Q: What does ML-r²SCAN give for the V5Si3/GaN (0001) contact?
A: The areal energy density of the interface is 2.2 J/m^2.